# Output of a DFT surrogate for materials that may not exist (not calculations)

## IrInNa2S4 (P2/c, No. 13), Ni substitutional on Ir
an ML model of the study of a defect (r²SCAN, against HSE06's band edges) results
remark: further charges may be stable
defect's formation energy in mid-gap, under the growth that favours it: 0.13 eV

## MnNa2Se3 (C2/m, No. 12), Ag interstitial, optimal growth conditions for forming the defect
ML-r²SCAN+rVV10 with HSE06 band edges results
remark: further charges may be stable
formation energy with Fermi level in mid gap: 0.56 eV